This document contains no calculations or measurements, only machine-learned estimates of what each named method would give. Some random noise has been added.

Method: ML-HSE06; property: defect-pair binding energy (all species neutral, positive for attraction); structure: Cu at a site normally held by Si with one Cr atom in an interstitial position as its nearest neighbour in Si; value: about 2.2 eV.
For the Cu interstitial and Fe on the Si sublattice on neighbouring sites in silicon, ML-HSE06 gives the defect binding energy (pair and separate parts all uncharged, positive means bound) as about 1.9 eV.
Estimated pair stabilization energy (energy saved by combining two neutral defects into a neutral complex) for the nearest-neighbour configuration of Zr at a site normally held by Si and Ti at an interstitial site in silicon (ML-HSE06): about 1.1 eV.
Result for a complex of S at a site normally held by Si and substitutional Ni on the Si site at nearest-neighbour separation in silicon, ML-HSE06 level, pairing energy (isolated neutral defects minus neutral pair, positive if bound): about 2.6 eV.
[ML-HSE06] The binding energy (separated minus paired, all defects neutral) for the first-neighbour pair formed by a substitutional S atom and Sn occupying one Si site in silicon is 1.2 eV.
Result for a complex of a single W atom replacing Ge and an extra Pt atom between lattice sites at nearest-neighbour separation in Ge (Fd-3m), ML-HSE06 level, binding energy (separated minus paired, all defects neutral): 1.56 eV.
Based on ML-HSE06, the binding energy for the nearest-neighbour pair of the Hf-on-Ge substitution and Nb substituting for Ge in SiGe, ordered as zinc blende (the real alloy is random) (remark: all defects neutral) is estimated at 0.84 eV.
ML-HSE06 interstitial binding energy (relative to the existing neutral cluster and a distant neutral interstitial, positive if bound) for the defect in silicon made by adding the H interstitial to the N3V cluster: 3.15 eV.
This section concerns the 1NN complex of the Mn interstitial with substitutional N in Ge, whose binding energy (cost of moving the two defects far apart, all species neutral) in ML-HSE06 is 3.0 eV.
